Formula	Space group	Functional	Remark	Estimated band gap [eV]
GeLa<sub>6</sub>S<sub>5</sub>	No. 12	ML-DFT-HSE06	-	0.00
F<sub>6</sub>Fr<sub>2</sub>S	No. 164	ML-DFT-HSE06	-	5.69
Dy<sub>3</sub>Ge<sub>4</sub>LuO<sub>14</sub>	No. 166	ML-DFT-HSE06	4f levels left out	5.20
calcium silver fluoride CaAg<sub>4</sub>F<sub>6</sub>	No. 1	ML-DFT-HSE06	-	2.39